ML estimates for materials that may not exist.

SiO2/HfO2 (amorphous, oxide dipole layer with Lu/Mg = 50/50) by ML-DFT (r2SCAN) (remark: a learned potential made the glass; this method failed a lab check; the HfO2 is largely crystalline) → shift in threshold voltage -0.292 V
F5LaSr (space group #15) by ML-hybrid DFT (HSE06) → ε_∞ 2.38
tetragonal ThOS(001)/tetragonal Cu2CdSnTe4(101) heterojunction by ML-r2SCAN+rVV10 with HSE06 band edges → valence-band offset (ThOS minus Cu2CdSnTe4) -1.59 eV
C14H10ClNO6 (space group P-1) by ML-r2SCAN, without spin-orbit coupling, over all directions → electron effective mass m* 8.7 m_0
Hg2LaNaTe4(120) surface (space group #31) by ML-r2SCAN+rVV10 → γ_surf 0.31 J m-2
L12 In3U by ML-DFT (r2SCAN) → estimated bandgap energy 0.00 eV
PbZrxSn1−xO3 (x = 0.25)/BaxPb1−xHfO3 (x = 0.5) interface on Y0.5Bi0.5LuO3(001) by an ML model of a dielectric-dependent hybrid + spin-orbit coupling (remark: this method failed a lab check) → valence-band offset (PbZr0.25Sn0.75O3 minus Ba0.5Pb0.5HfO3) 0.05 eV
Rh(111) deposited on Li3PO4(010) (lithiophosphate type) by ML-r2SCAN+rVV10 (remark: this method failed a lab check) → work of interfacial separation per unit area 0.77 J m-2
As6O4S2SeTe2 (space group #14) by ML-r2SCAN+rVV10 (remark: without LO-TO splitting) → maximum zone-center phonon frequency (no LO-TO splitting) 697 cm⁻¹
I impurity in Pt at T = 600 K by ML-DFT (r2SCAN) → grain-boundary segregation free energy ΔG_seg -1.03 eV
amorphous In9Ge41P9S41 (at.%) by ML-r2SCAN+rVV10 (remark: a learned potential made the glass) → mass density (ρ) 4.02 g/cm3
Cs2HfPaSe6 (space group #225) by ML-hybrid DFT (HSE06) → estimated bandgap energy 0.00 eV
In0.625Ga0.375P/In0.125Al0.25Ga0.625P on Al0.1875Ga0.8125P(110) by ML-HSE06 + spin-orbit coupling (remark: this method failed a lab check) → valence-band offset (In0.625Ga0.375P minus In0.125Al0.25Ga0.625P) 0.42 eV
K2PbO2 (space group C2/c), F on O's site by an ML model of the study of a defect (r2SCAN, against HSE06's band edges, with one trapped carrier's self-interaction removed) (remark: further charges may be stable) → mid-gap defect formation energy in the most favourable chemical-potential limit 0.79 eV
amorphous W79Ti21 oxide by ML-r2SCAN with HSE06's shift (remark: a learned potential made the glass; this method failed a lab check) → estimated Tauc band gap 4.00 eV
tetragonal Sn(100)/orthorhombic CaTiO3(100) by ML-r2SCAN+rVV10 with HSE06 band edges (remark: this method failed a lab check) → n-type Schottky barrier 0.26 eV